Surrogate-model predictions

| Formula | Space group | System | Method | Result |
|---|---|---|---|---|
| θ-Al2O3 | C2/m | Ga on Al's site next to Re on Al's site | estimated hybrid DFT (HSE06) | complex binding energy (isolated defects minus complex) for neutral pair from neutral constituents 0.03 eV |
| ferroelectric orthorhombic HfO₂ | - | N at an interstitial site neighboring an In-for-Hf substitution (Nᵢ–In_Hf) | ML-hybrid DFT (HSE06) | complex binding energy (isolated defects minus complex) for Fermi level in the middle of the gap -0.09 eV |
| 4H-SiC | - | N at an interstitial site neighboring Be at an interstitial site (Nᵢ–Beᵢ) | estimated hybrid DFT (HSE06) | complex binding energy (isolated defects minus complex) for (Beᵢ–Nᵢ)⁺¹ from Beᵢ⁺² + Nᵢ⁻¹ 3.35 eV |
| m-ZrO₂ | - | Be-for-Zr substitution neighboring an Al-for-Zr substitution (Be_Zr–Al_Zr) | ML-hybrid DFT (HSE06) | complex binding energy (isolated defects minus complex) for (Al_Zr–Be_Zr)⁺¹ from Al_Zr⁰ + Be_Zr⁺¹ 1.34 eV |
| wurtzite GaN | P6₃mc | Ga vacancy neighboring a S-for-N substitution (V_Ga–S_N) | ML-estimated hybrid DFT (HSE06) | complex binding energy (isolated defects minus complex) for Fermi level at the conduction band minimum 2.9 eV |
| diamond cubic Si | - | Co at an interstitial site neighboring C on a lattice site (Coᵢ–C_Si) | ML-estimated hybrid DFT (HSE06) | complex binding energy (isolated defects minus complex) for neutral pair from neutral constituents 0.08 eV |